# Approximate values from a learned model (not calculations)

With ML-r2SCAN with hybrid band edges, we obtain for the amorphous Zr₀.₈Sc₀.₂O₁.₃₈N₀.₃₅/4H-SiC heterojunction (remark: a learned potential made the glass; this method failed a lab check) an electron barrier height of -0.12 eV.